Machine-learning estimates for known or invented materials:

Within ML-DFT (r2SCAN), tetragonal intermetallic NaTi₂W₄Bi₂ (space group I4/mmm) is found to have an ωp of 3.15 eV.
orthorhombic BiCu₂F₈ (bismuth copper fluoride) (space group I222) was studied in ML-r2SCAN+U, where its ωp equals 0.95 eV.
Within ML-DFT (r2SCAN), Nb8V2Sn (space group P2/m) is found to have an ωp of 2.66 eV.
Within ML-DFT (r2SCAN), hexagonal Y₃InAl₃Si₂ (yttrium indium aluminum silicide) (space group P-62m) is found to have an ωp of 3.38 eV.
orthorhombic Ba₂La₅SiNiAg₇ (space group Pmc2₁) was studied in ML-DFT (r2SCAN), where its ωp equals 2.13 eV.
orthorhombic intermetallic AgMnCo₂Ca₈ (space group Pmm2) was studied in ML-r2SCAN+U, where its ωp equals 1.88 eV.
Within ML-DFT (r2SCAN), monoclinic Nb₁₀C₇ (niobium carbide) (space group C2/m) is found to have an ωp of 2.58 eV.
Within ML-r2SCAN+U, tetragonal Mg₁₄NiCrO₁₆ (magnesium nickel chromium oxide) (space group P4/mmm) is found to have an ωp of 1.25 eV.
Within ML-DFT (r2SCAN), monoclinic Y₂PdPt₃WS₃ (space group Pm) is found to have an ωp of 1.89 eV.
Within ML-DFT (r2SCAN), RhPdSn2 (space group P21/m) is found to have an ωp of 4.77 eV.
Within ML-DFT (r2SCAN), orthorhombic InCo₈Si₆Te (space group Pmm2) is found to have an ωp of 3.33 eV.
monoclinic Pt₂Si₃ (platinum silicide) (space group P2₁/c) was studied in ML-DFT (r2SCAN), where its unscreened plasma frequency ωp from the r²SCAN functional equals 3.95 eV.
Within ML-DFT (r2SCAN), orthorhombic Pd₂GeSb (space group Pmc2₁) is found to have an ωp of 5.18 eV.
Within ML-DFT (r2SCAN), hexagonal intermetallic Pt₂AgIn (space group P6₃/mmc) is found to have an ωp of 6.57 eV.
orthorhombic intermetallic TaMnGa (space group Imma) was studied in ML-DFT (r2SCAN), where its ωp equals 2.18 eV.
Within ML-DFT (r2SCAN), tetragonal intermetallic MnCoGa (space group I-4m2) is found to have an ωp of 4.07 eV.
tetragonal Mn₂Fe₁₂Bi₂P₅ (manganese iron bismuth phosphide) (space group P4/mmm) was studied in ML-DFT (r2SCAN), where its ωp equals 2.60 eV.
CaSr2InAl (space group P4/nmm) was studied in ML-DFT (r2SCAN), where its ωp equals 3.29 eV.
Sr4Zr3Co4Ni8Pt (space group Im-3) was studied in ML-DFT (r2SCAN), where its ωp equals 1.95 eV.
Within ML-DFT (r2SCAN), Sc3Pd2Ga (space group P4/mmm) is found to have an ωp of 4.90 eV.
trigonal intermetallic Sc₃AgZn₈ (space group P3m1) was studied in ML-DFT (r2SCAN), where its ωp equals 3.09 eV.
Tb4AlTe3 (space group P-3m1) was studied in ML-r2SCAN+rVV10, where its ωp equals 2.73 eV.
Within ML-DFT (r2SCAN), cubic iron mononitride (space group F-43m) is found to have an ωp of 2.96 eV.
SrSmAl4 (space group F-43m) was studied in ML-DFT (r2SCAN), where its ωp equals 4.09 eV.
orthorhombic Sr₇Al₃N₂ (strontium aluminum nitride) (space group Cmmm) was studied in ML-r2SCAN+rVV10, where its ωp equals 2.26 eV.
orthorhombic intermetallic Sc₃CoAg (space group Fmmm) was studied in ML-DFT (r2SCAN), where its ωp equals 2.37 eV.
orthorhombic ScTi₂N₂ (scandium titanium nitride) (space group Immm) was studied in ML-r2SCAN+rVV10, where its ωp equals 3.95 eV.
Within ML-DFT (r2SCAN), hexagonal intermetallic LuNiPb (space group P-62m) is found to have an ωp of 3.14 eV.
orthorhombic intermetallic Al₈Zn₉Ga₃Ag₃ (space group Pbcn) was studied in ML-DFT (r2SCAN), where its ωp equals 5.47 eV.
Within ML-DFT (r2SCAN), triclinic V₂BC (space group P-1) is found to have an ωp of 3.84 eV.
monoclinic TiSb₅ (titanium antimonide) (space group C2/m) was studied in ML-DFT (r2SCAN), where its ωp equals 3.18 eV.
Within ML-DFT (r2SCAN), BaIn6Ge2 (space group P4/mmm) is found to have an ωp of 5.33 eV.